# Values estimated by a neural network

Calculations on Au3Ga5 (R-3m) with ML-DFT (r2SCAN) yield a bulk elastic modulus of 91 GPa. Calculations on Pb₁₂CoMnSr₂O₁₆ (P1) with ML-r²SCAN+U yield a bulk elastic modulus of 33 GPa. Calculations on AuAgY (Cmcm) with ML-DFT (r2SCAN) yield a bulk elastic modulus of 94 GPa. With ML-DFT (r2SCAN), we obtain for Fe₃Li₂N₃ (Cm) a bulk elastic modulus of 103 GPa. With ML-DFT (r2SCAN), we obtain for Ir₂Ga₆CrY₂ (P1) a bulk elastic modulus of 106 GPa. With ML-r²SCAN+rVV10, we obtain for K2ZrSnTe4 (Pbcm) a bulk elastic modulus of 29 GPa. Calculations on PdErCsS₄ (Imm2) with ML-r²SCAN+rVV10 yield a bulk elastic modulus of 36 GPa. With ML-DFT (PBEsol), we obtain for Pt₆Ag₂Cu₂₁Zr₄O₃ (P4mm) a bulk elastic modulus of 181 GPa. Calculations on Pt₃NiSe₈ (R3̄m) with ML-r²SCAN+rVV10 yield a bulk elastic modulus of 44 GPa. With ML-DFT (r2SCAN), we obtain for In₁₀TaMg₅Ho₆ (P1) a bulk elastic modulus of 62 GPa. With ML-r²SCAN+rVV10, we obtain for Cd₂Ca₃As₂S₂ (R3̄m) a bulk elastic modulus of 59 GPa. With ML-r²SCAN+rVV10, we obtain for C₁₄H₁₃NO₇ (C222₁) a bulk elastic modulus of 16 GPa.